- HgCu2SiS4 in Pmn21, nickel substitutional on copper: ML-r2SCAN with HSE06 band edges (remark: further charges may be stable) charge-state transition level (0/-) referenced to the VBM 1.66 eV
- amorphous Sr0.9Ti0.1O1.1 on SiGe: ML-r2SCAN with hybrid band edges (remark: a learned potential made the glass; this method failed a lab check) barrier height for electrons going from SiGe to Sr0.9Ti0.1O1.1 1.37 eV
- amorphous Al0.5Sr0.5O0.76N0.33 on 4H-SiC: ML-r2SCAN with hybrid band edges (remark: a learned potential made the glass; this method failed a lab check) barrier height for electrons going from 4H-SiC to Al0.5Sr0.5O0.76N0.33 0.04 eV
- crystalline Mo3VC4 on amorphous HfSiO4 with 7 O/nm² between them: ML-DFT-r2SCAN (remark: a learned potential made the glass; this method failed a lab check) Φm,eff 4.84 eV
- TiNb4Ta4 in I4/mmm: ML-DFT-r2SCAN predicted bandgap energy 0.00 eV
- Al(111) on NaTaO3(001) (orthorhombic perovskite structure): ML-r2SCAN+rVV10 with HSE06 band edges ΦBn -0.05 eV
- ZrB12/Ge (001) interface: ML-r2SCAN with HSE06 band edges (remark: this method failed a lab check) ΦBn 0.50 eV
- EuNaPS4 in P21/m: ML-DFT-HSE06 electronic part of the relative permittivity (εel) 4.23
- Ag in P63/mmc, dilute Rh solute: ML-DFT-r2SCAN solution energy relative to the elemental solute 0.78 eV
- Bi in R-3m, Y as a dilute alloying solute: ML-r2SCAN+rVV10 solution energy relative to the elemental solute -0.85 eV
- CaMg2Bi2 (10-11) with a FeCo (110) overlayer: ML-r2SCAN+rVV10 (remark: this method failed a lab check) work of separation W_sep 1.57 J/m²
- ZnMgSe2 in Pmn21, aluminum substitutional on zinc: ML-r2SCAN+rVV10 with HSE06 band edges (remark: further charges may be stable) charge-state transition level (+/0) referenced to the VBM 2.96 eV
- HfLaBa2O6 in P42/mmc: ML-DFT-r2SCAN G 48.6 GPa
- C18H15CrNO3 in P-1: ML-DFT-HSE06 predicted bandgap energy 3.53 eV
- TiGeO4 in F-43m, neutral vacant oxygen site, O-rich conditions: ML-DFT-HSE06 E_form 4.19 eV
- Zn2Pt3Ba in Cmcm, (041) slab: ML-r2SCAN+rVV10 surface formation energy 1.28 J/m²